Surrogate-model predictions

wurtzite GaN (P63mc), one Cl atom in an interstitial position as a nearest neighbour of an empty Ga lattice site by ML-HSE06 => binding energy (positive if they attract) (v_Ga(-3) + Cl_i(+1) → v_Ga–Cl_i(-2)) 4.17 eV
cubic diamond (C), aluminum replacing a carbon atom next to an extra, interstitial oxygen atom by surrogate HSE06 => association energy for Al_C(-1) + O_i(0) → Al_C–O_i(-1) 0.91 eV
monoclinic ZrO2, interstitial Cu next to interstitial N by ML-estimated HSE06 => equilibrium binding energy at mid-gap 0.84 eV
hexagonal La2O3, iron in place of one lanthanum atom next to an extra, interstitial chlorine atom by ML-HSE06 (remark: shallow levels aren't counted) => transition level above valence band (+2/+1) 0.81 eV
wurtzite BeO, complex of a missing Be atom and interstitial Na by estimated HSE06 => binding energy at E_F = mid-gap 3.01 eV
zinc-blende GaAs (F-43m), Mg on Ga's site next to interstitial Fe by surrogate HSE06 (remark: shallow levels aren't counted) => location of ε(0/-1) above the valence band edge 1.09 eV
bulk 2H-WSe2, +2 state of interstitially diffusing Pt by ML-predicted HSE06 => migration barrier 1.33 eV
4H-SiC, F substituting for C as a nearest neighbour of Cl at a site normally held by C by ML-estimated HSE06 => defect-pair binding energy for Cl_C(+1) + F_C(+1) → Cl_C–F_C(+2) 1.2 eV
HfZrO4 (Pc), nearest-neighbor pair of a vacant hafnium site and silver replacing a hafnium atom, an ordered alloy by estimated HSE06 => binding energy for all-neutral constituents 1.22 eV
wurtzite AlN, Ta(i) [+1] by estimated r2SCAN => migration barrier 1.82 eV
α-Al2O3, Ca_Al-Mn_Al complex by ML-HSE06 => binding energy (positive if they attract) (Ca_Al(-1) + Mn_Al(+1) → Ca_Al–Mn_Al(0)) 0.8 eV
monoclinic HfO2, complex of an extra Mn atom between lattice sites and a single Y atom replacing Hf at nearest-neighbour separation by ML-estimated HSE06 => complex binding energy with E_F at mid-gap 0.61 eV
wurtzite ZnO, Mg atom occupying a Zn site beside a Ga atom occupying a Zn site by ML-estimated HSE06 => binding energy when E_F lies at mid-gap -0.02 eV
TiC (Fm-3m), Ru_Ti–V_Ti pair, rock-salt by surrogate r2SCAN => hopping barrier for long-range diffusion 5.08 eV
Cu2O (Pn-3m), Pd atom at an interstitial site with charge 0, cuprite by ML-predicted r2SCAN => migration barrier 0.6 eV
α-quartz SiO2, Y-on-Si substitution with S on the O sublattice as its nearest neighbour by ML-estimated HSE06 => binding energy (positive if they attract) (S_O(0) + Y_Si(-1) → S_O–Y_Si(-1)) 0.52 eV
bixbyite In2O3, Nb_In-Ti_In pair by ML-estimated HSE06 => binding energy (positive if they attract) (between neutral defects) -0.5 eV
bixbyite Y2O3, Se on O moving with a neighbouring V_O in charge state 0 by estimated r2SCAN => activation energy for migration 2.98 eV
bulk 2H-MoS2, Nb on Mo's site next to a vacancy of S by ML-HSE06 => binding energy (positive if they attract) (Nb_Mo(-1) + v_S(-1) → Nb_Mo–v_S(-2)) -0.51 eV
zinc-blende CdTe (F-43m), Sn on the Cd sublattice next to the Br-on-Te substitution by ML-estimated HSE06 (remark: shallow levels aren't counted) => ε(+3/+1) above the valence band maximum 0.32 eV
rutile SnO2 (P42/mnm), complex of substitutional C on the O sublattice and Nb in place of one Sn atom by ML-estimated HSE06 (remark: shallow levels aren't counted) => +7/+5 level relative to the VBM 0.9 eV
crystalline InGaZnO4, with Ga and Zn ordered in rows, Zr on the Ga site beside substitutional Mg on the Zn sublattice by ML-predicted HSE06 => complex binding energy with E_F at the valence band's top 0.06 eV
h-BN (P63/mmc), W on B's site next to interstitial vanadium (V, which isn't a vacancy) by ML-predicted HSE06 hybrid DFT => Eb (positive = bound) for p-type limit, EF = Ev -2.48 eV
silicon, vanadium in an interstitial position adjacent to substitutional carbon by ML-estimated hybrid DFT (HSE06) (remark: shallow levels aren't counted) => (+2/+1) thermodynamic transition level above the valence band edge 0.32 eV
SrTiO3 (I4/mcm), As_O with a neighbouring V_O in charge state +1, tetragonal by estimated HSE06 => long-range migration barrier 1.35 eV
cubic InP (F-43m), B_In-F_i complex by ML-HSE06 => Fermi-level-dependent binding energy at the valence band's top 0.48 eV
germanium, single Si atom replacing Ge next to Sn at a site normally held by Ge by estimated HSE06 => complex binding energy with E_F at mid-gap 0.01 eV
HfSiO4 (I41/amd), Sb_i^+1, zircon-type by ML-r2SCAN => long-range migration barrier 0.51 eV
rhombohedral LaAlO3 (R-3c), In at an Al site paired with N replacing an O atom by ML-HSE06 (remark: shallow levels aren't counted) => (+5/+4) level measured from the valence band maximum 0.11 eV
CaF2 (Fm-3m), C on Ca's site next to Zn on Ca's site by estimated HSE06 (remark: shallow levels aren't counted) => +4/+3 charge-state transition energy above the VBM 0.07 eV
zinc-blende ZnS, V_Zn-Mn_i complex by ML-estimated HSE06 (remark: shallow levels aren't counted) => charge transition level (+1/0) below the conduction band minimum 2.36 eV
rutile GeO2, nearest-neighbor pair of a hydrogen atom at an interstitial site and tungsten on the germanium site by surrogate HSE06 => pair binding energy (W_Ge(+2) + H_i(+1) → W_Ge–H_i(+3)) -0.6 eV